Predictions of a model fitted to DFT (not first-principles results):

ML-r2SCAN gives Ta₆MnGa₂ (space group P6̄2m) a density of states at the Fermi energy of 0.57 per eV per atom.
ML-r2SCAN gives Y₁₃Co₂ (space group C2/m) a density of states at the Fermi energy of 0.9 per eV per atom.